These calculated values have been blurred a little, so none is exact.

The approximate PBE0 data give the (2−/−) thermodynamic transition level above the valence band edge for an aluminum vacancy defect (Vac$_{Al}$) in θ-Al$_{2}$O$_{3}$ as about 2.35 eV.
Estimated (−/+) thermodynamic transition level above the valence band edge for a sulfur–fluorine defect pair (S$_{O}$–F$_{i}$) in baddeleyite-type HfO$_{2}$ (remark: S_O–F_i can rearrange into a lower defect) (approximate PBE0): about 3.69 eV.
Within the approximate DFT (r2SCAN) approximation, the ΔE$_{seg}$ (GaAs bulk → interface) for Zn in place of Ga or In at the interface of In0.25Ga0.75As on GaAs(001) (0.78×10¹⁴ per cm²) takes the value -0.11 eV.
The approximate r2SCAN with HSE06 band edges functional places the Schottky barrier height for holes for a film of Tm on CdZnTe$_{2}$(110) (remark: this method failed a lab check: a barrier's change between two contacts on one III–V crystal; this method failed a lab check: a barrier's change between two nitrides or other such compounds on Si or Ge; 4f levels left out) at 1.26 eV.
Applied to P migration by the interstitial mechanism in GeO2 (P42/mnm, rutile, charge +3), approximate DFT (r2SCAN) gives the 3D migration energy barrier E$_{m}$ as about 3.4 eV.
For a bismuth–tin defect pair (Bi$_{Ge}$–Sn$_{Ge}$) in alpha-Ge, we find the approximate hybrid DFT (HSE06) binding energy E$_{b}$ (neutral defects, energy released on pairing) to be 0.0 eV.
With approximate r2SCAN (VASP, relaxed, k points: 3, spin orbit: False), the energy of segregation from the bulk for Sb for Ge in plane 4 (site 6, with 2 Ge and 2 Si as neighbours) at a contact of amorphous Ti0.50(Si,Ge)0.50 on Si0.5Ge0.5, wide sample 6 is about -0.9 eV.
Property: Schottky barrier height for electrons; system: a rhombohedral Bi$_{4}$Se$_{3}$(0001)/orthorhombic SrCO$_{3}$(100) stack (remark: this method failed a lab check: a barrier's change between two metals on one substrate); approximate r2SCAN+rVV10 with HSE06 band edges value: about 3.41 eV.
Result for Cl as an interstitial at the interface of In0.25Ga0.75N on GaN(0001) (2.85×10¹⁴ per cm²), approximate hybrid DFT (HSE06) level, partitioning energy (bulk In$_{0.25}$Ga$_{0.75}$N minus bulk GaN): -1.0 eV.
In this work, the (0 0 1) in-plane migration barrier for diffusion of the F$_{O}$-Vac$_{O}$ complex in tetragonal ZrO$_{2}$ (+1 charge state) (remark: At the highest saddle the closed shell isn't the lowest electronic state) at the approximate hybrid DFT (HSE06) level is 2.06 eV.
Approximate hybrid DFT (HSE06) predicts the (0/+) thermodynamic transition level above the valence band edge for a platinum–silicon defect pair (Pt$_{Si}$–Si$_{i}$) in c-Si (remark: Pt_Si–Si_i(+1) has rearranged away from the named sites; Pt_Si–Si_i(0) has rearranged away from the named sites) to be -0.4 eV.
What does approximate r2SCAN+rVV10 give for the unrelaxed work of adhesion of the Pt(100)–ML InSe interface? 1.5 J/m².
